{"formula": "Pd3Al4Ge", "sg": "R-3m", "case": "(0001) surface", "xc": "ML-DFT-r2SCAN", "surface energy [J/m²]": 0.90}
{"formula": "hexagonal Ga₂ReMoRu₂(101̄0) slab", "sg": "P6̄m2, no. 187", "xc": "ML-DFT-r2SCAN", "surface energy [J/m²]": 2.11}
{"formula": "tetragonal In₂SbAs(112) slab", "sg": "P4̄m2, no. 115", "xc": "ML-DFT-r2SCAN", "surface energy [J/m²]": 0.47}
{"formula": "Li3In(BO3)2", "sg": "P21/c", "case": "(201) surface", "xc": "ML-DFT-r2SCAN", "surface energy [J/m²]": 0.83}
{"formula": "tetragonal BeSnP₂(116) slab", "sg": "I4̄2d, no. 122", "xc": "ML-r2SCAN+rVV10", "surface energy [J/m²]": 1.19}
{"formula": "cubic boron arsenide(100) slab", "sg": "F4̄3m, no. 216", "xc": "ML-DFT-r2SCAN", "surface energy [J/m²]": 1.83}
{"formula": "orthorhombic BiYO₃(110) slab", "sg": "Pna2₁, no. 33", "xc": "ML-r2SCAN+rVV10", "surface energy [J/m²]": 1.04}
{"formula": "monoclinic Y₆S₅(001) slab", "sg": "C2/m, no. 12", "xc": "ML-DFT-r2SCAN", "surface energy [J/m²]": 1.13}